Co84P16 amorphous alloy / ML-r2SCAN (remark: a learned potential made the glass; the modulus is about 15% above a fully relaxed glass's) / Young modulus: 161 GPa
amorphous Ta1O1.22N0.52 on 4H-SiC / ML-r2SCAN with hybrid band edges (remark: a learned potential made the glass; this method failed a lab check) / electron tunneling barrier: -0.31 eV
Br4InNp (space group C2/c) / ML-r2SCAN+rVV10 / ΔEf: -1.49 eV per atom
ordered K0.5Li0.5AlTe2 (space group I-4) / ML-r2SCAN / bulk elastic modulus: 23.9 GPa
C2/c Y2SiO5(20-1) on Pbcn AlTaO4(010) / ML-r2SCAN+rVV10 (remark: this method failed a lab check) / work per unit area to separate the interface into two free surfaces: 1.57 J m⁻²
amorphous 93ZrO2·7Al2O3 / ML-r2SCAN+rVV10 (remark: a learned potential made the glass) / per-atom formation energy: -3.61 eV per atom
amorphous 23.5B2O3-23.5Al2O3-36.8GeO2-16.2SiO2 (mol%) / ML-r2SCAN with HSE06's shift (remark: a learned potential made the glass; this method failed a lab check) / estimated optical gap E_opt from Tauc extrapolation: 5.38 eV
Cu4Ge4ScY2 (space group Immm) / ML-r2SCAN / estimated band gap: 0.00 eV
ZnGa2GeN4 (space group I-4) / ML-r2SCAN / hole effective mass mp*: 1.03 m0
GeO2(101) (rutile type)–CuZn(110) interface / ML-r2SCAN+rVV10 with HSE06 band edges / φBn: 0.61 eV
NaLiSc2Zn2F12 (space group C2/c) / ML-r2SCAN / estimated band gap: 6.12 eV
ZnS0.9375Te0.0625/ZnS0.8125Se0.1875 on Al0.6875Ga0.3125P(001) / ML-HSE06+SOC (remark: this method failed a lab check) / band offset CBM(ZnS0.8125Se0.1875) − CBM(ZnS0.9375Te0.0625): 0.02 eV
face-centered cubic Rh(110)/palmierite-type Sr3V2O8(0001) interface / ML-r2SCAN+rVV10 (remark: this method failed a lab check) / work per unit area to separate the interface into two free surfaces: 1.23 J m⁻²
HfRhRuZn (space group P3m1) / ML-r2SCAN / shear modulus: 70 GPa
Np3O7Zr (space group I4/m) / ML-r2SCAN+U / estimated band gap: 0.44 eV
ordered In0.4Al0.6N (space group C2), N interstitial, in the growth that favours it most / ML-r2SCAN with HSE06 band edges (remark: further charges may be stable) / midgap formation energy: 4.00 eV